Estimates, from a fitted model

ML-estimated ionization energy [eV]:
Ni3Rb2Se4 | 3.32
Zn0.6Sn1.4N2 | 5.47
SnH5CCl3F2 | 7.82
Zn1.6Sn0.4N2 [P63mc] | 5.56
BaMgS2 | 5.69
GdGe2P5Zn2 | 5.15
PtS1.3Se0.7 | 5.74
CCuOS | 6.23
AgCaFSe | 5.52
Cs2S3Si | 4.79
BIO7F6 [P212121] | 9.69
Br3H6NOSn | 6.28
BaHg4Se5 | 5.97
C3HgN3O3Rb | 7.41
CuPbSF | 5.15
K4SnGeSe5 | 4.67
Mg2Sb2Se5 | 5.69
BaMg2As2 | 4.30
MgP2Sn | 5.72
NiPO3 | 7.64
GeHfO3 | 6.05
CH6NPtCl3 | 6.89
Sn2SbS1.64Se0.36I3 | 5.50
Cl3RbSn | 6.53